Crystal	Space group	Functional	Hole DOS effective mass [mₑ]
K5NaPoO2	P213	ML-r²SCAN+rVV10	10.2
Ba$_{3}$Sb$_{2}$P$_{4}$O$_{16}$	C2/c	ML-r2SCAN	8.9
Mg$_{6}$N$_{3}$H$_{2}$Br	P$\bar{3}$m1	ML-r2SCAN	10.3
Ag$_{2}$Nb$_{2}$SBr$_{8}$O	P4$_{2}$/nnm	ML-r²SCAN+rVV10	3.63
Sr$_{2}$NiTe$_{3}$O$_{9}$	P$\bar{1}$	ML-r²SCAN+U	8.5
CoFeTlSe$_{4}$	P4/ncc	ML-r2SCAN	3.60
RbNaFe$_{9}$P$_{6}$O$_{24}$F$_{2}$	P$\bar{1}$	ML-r²SCAN+U	17.6
CaSe$_{2}$P$_{2}$O$_{8}$	P$\bar{1}$	ML-r²SCAN+U	5.7
Cu$_{2}$Zr$_{2}$O$_{5}$	Pbam	ML-HSE06 + spin-orbit coupling	9.7
V$_{2}$SmYbO$_{8}$	I$\bar{4}$m2	ML-r2SCAN	12.2
C$_{11}$H$_{15}$NO$_{2}$	P2$_{1}$	ML-r²SCAN+rVV10	9.6
Mo$_{3}$Nb$_{8}$CrO$_{32}$	P1	ML-r2SCAN	7.8
KZnP$_{3}$	Fmmm	ML-r²SCAN+rVV10	1.39
GaSbSe	Pm	ML-r²SCAN+rVV10	1.16
Au$_{10}$H$_{8}$Cl$_{4}$CdP$_{2}$	P2$_{1}$/c	ML-r²SCAN+rVV10	2.01
ordered Hg$_{0.75}$Zn$_{0.25}$S	Cmcm	ML-r2SCAN	1.25
AuK$_{3}$Rb$_{2}$P$_{2}$	P6$_{3}$/mmc	ML-r²SCAN+rVV10	6.1
Mg$_{2}$In$_{4}$TePd$_{2}$Se$_{4}$S$_{8}$	Imma	ML-r2SCAN	3.06
ReK$_{2}$F$_{6}$	P2$_{1}$/c	ML-r²SCAN+rVV10	21.5
Cu2In2Hf3Se8	C2/m	ML-r2SCAN	1.01
InYGd$_{2}$Sr$_{6}$N$_{8}$	C222	ML-r2SCAN	1.38
H$_{3}$C$_{2}$SN$_{2}$F$_{3}$	P6$_{3}$/mcm	ML-r²SCAN+rVV10	5.7
Be$_{2}$BO$_{3}$Br	R$\bar{3}$c	ML-r2SCAN	6.6
Rh$_{2}$TeO$_{6}$	Pnnm	ML-r2SCAN	5.6
Cs$_{2}$GeSeO$_{6}$	R3	ML-r2SCAN	22.2
V$_{2}$ScRbO$_{7}$	C2	ML-r2SCAN	6.4
C13H14Br2	P-1	ML-r²SCAN+rVV10	7.2
RaAs$_{2}$S$_{4}$	Cc	ML-r²SCAN+rVV10	3.23
Pb$_{2}$SnLi$_{4}$SrCl$_{12}$	P$\bar{1}$	ML-r²SCAN+rVV10	2.95
In$_{2}$Y$_{2}$CaO$_{7}$	P4$_{2}$/mnm	ML-r2SCAN	3.06
TiCs$_{3}$Te$_{8}$	I$\bar{4}$2m	ML-r²SCAN+rVV10	1.82
Se12H16Ca5S2N28O2	P-1	ML-r²SCAN+rVV10	6.2